Estimates for ideal, clean interfaces

ML-r2SCAN+rVV10 run on Fd-3m LiZn(111) on Imm2 Cu2GeTe3(101) finished: work of separation per unit area = 1.57 J/m^2
ML-r2SCAN+rVV10 run on ZnS(110) [F-43m] on top of NiSi3P4(101) [I-42m] finished: work of separation per unit area = 0.91 J/m^2
ML-r2SCAN+rVV10 run on Bi2Te3(0001) [R-3m] on top of Na2O(111) [Fm-3m] finished: work of separation per unit area = 0.33 J/m^2
ML-r2SCAN+rVV10 run on Co2B(101) [I4/mcm] on top of Pd3Sn(100) [Pm-3m] finished: work of separation per unit area = 3.69 J/m^2
ML-r2SCAN+rVV10 run on Ni3B(001) [Pnma] on top of Nb2B3(010) [Cmcm] finished: work of separation per unit area = 5.12 J/m^2
ML-r2SCAN+rVV10 run on RuAl(110) on Si-ended W5Si3(110) (W5Si3 structure) (remark: this method has passed no lab check, and failed one on pairs that react) finished: interface separation energy = 3.93 J/m^2
ML-r2SCAN+rVV10 run on Nb(111) [Im-3m] on top of BaMg2As2(0001) [P-3m1] (remark: this method failed a lab check: work of separation) finished: work of separation per unit area = 2.52 J/m^2
ML-r2SCAN+rVV10 run on ScAl3(100) [Pm-3m] on top of VP(10-10) [P6_3/mmc] finished: work of separation per unit area = 2.3 J/m^2
ML-r2SCAN+rVV10 run on P42/mnm SnO2(100) on Pnnm OsSb2(101) finished: work of separation per unit area = 1.35 J/m^2
ML-r2SCAN+rVV10 run on P4/mmm MnPt(110) on Pnma La2TiO5(001) (remark: this method failed a lab check: work of separation) finished: work of separation per unit area = 1.87 J/m^2
ML-r2SCAN+rVV10 run on Y5Ge3(0001) [P6_3/mcm] on top of AlSb(111)B [F-43m] (remark: this method failed a lab check: work of separation) finished: work of separation per unit area = 1.98 J/m^2
ML-r2SCAN+rVV10 run on Co2AlSi2(0001) [P-3m1] on top of K2O(111) [Fm-3m] (remark: this method failed a lab check: work of separation) finished: work of separation per unit area = 0.65 J/m^2
ML-r2SCAN+rVV10 run on PtSi(101) [Pnma] on top of CaCd2Sb2(10-11) [P-3m1] (remark: this method failed a lab check: work of separation) finished: work of separation per unit area = 1.31 J/m^2
ML-r2SCAN+rVV10 run on PtF4(010) [Fdd2] on top of MoS2(0001) [R3m] finished: work of separation per unit area = 0.4 J/m^2
ML-r2SCAN+rVV10 run on Cmcm MgTi2O5(110) on Cmc21 Si2N2O(110) finished: work of separation per unit area = 2.07 J/m^2
ML-r2SCAN+rVV10 run on VB2(10-11) [P6/mmm] on top of Ni2Ge(101) [Pnma] finished: work of separation per unit area = 3.18 J/m^2
ML-r2SCAN+rVV10 run on TmIn3(110) [Pm-3m] on top of MgCl2(0001) [P-3m1] (remark: this method failed a lab check: work of separation) finished: work of separation per unit area = 0.29 J/m^2
ML-r2SCAN+rVV10 run on Ni3Sn4(20-1) [C2/m] on top of Pb(100) [Fm-3m] finished: work of separation per unit area = 1.56 J/m^2
ML-r2SCAN+rVV10 run on HgIn(01-12) [R-3m] on top of HfZrO4(001) [P2_1] [ferroelectric hafnia (100)] (remark: this method failed a lab check: work of separation) finished: work of separation per unit area = 0.62 J/m^2
ML-r2SCAN+rVV10 run on I4/mmm Sr4As2O(001) on I4/mmm Ba3In2O6(001) finished: work of separation per unit area = 0.9 J/m^2
ML-r2SCAN+rVV10 run on TmIn3(100) [Pm-3m] on top of HfSi(210) [Pnma] finished: work of separation per unit area = 2.07 J/m^2
ML-r2SCAN+rVV10 run on P6/mmm ScB2(10-11) on P63/mmc Dy(10-11) finished: work of separation per unit area = 2.7 J/m^2
ML-r2SCAN+rVV10 run on Cmcm Fe3Al2Si4(001) on Pm-3m YZn(100) finished: work of separation per unit area = 3.44 J/m^2
ML-r2SCAN+rVV10 run on Nb3S4(11-20) [P6_3/m] on top of BaSe(100) [Fm-3m] (remark: this method failed a lab check: work of separation) finished: work of separation per unit area = 0.44 J/m^2
ML-r2SCAN+rVV10 run on TiB(001) [Pnma] on top of HfO2(110) [Fm-3m] (remark: this method failed a lab check: work of separation) finished: work of separation per unit area = 2.5 J/m^2
ML-r2SCAN+rVV10 run on Al(110) [Fm-3m] on top of Al2O3(100) [C2/m] (remark: this method failed a lab check: work of separation) finished: work of separation per unit area = 0.45 J/m^2
ML-r2SCAN+rVV10 run on LuPd(110) [Pm-3m] on top of ZrTe3(10-1) [P2_1/m] finished: work of separation per unit area = 1.89 J/m^2
ML-r2SCAN+rVV10 run on Hf5Al3N(0001) [P6_3/mcm] on top of InP(111)B [F-43m] (remark: this method failed a lab check: work of separation) finished: work of separation per unit area = 2.8 J/m^2
ML-r2SCAN+rVV10 run on NbTe2(20-1) [C2/m] on top of NbPd3(101) [I4/mmm] finished: work of separation per unit area = 2.26 J/m^2
ML-r2SCAN+rVV10 run on V6C5(0001) [P3_112] on top of Ti2InN(0001) [P6_3/mmc] finished: work of separation per unit area = 6.18 J/m^2
ML-r2SCAN+rVV10 run on Ru(10-10) [P6_3/mmc] on top of NbSb2(20-1) [C2/m] finished: work of separation per unit area = 3.23 J/m^2
ML-r2SCAN+rVV10 run on RhSi(111) [P2_13] on top of Co(111) [Fm-3m] finished: work of separation per unit area = 3.72 J/m^2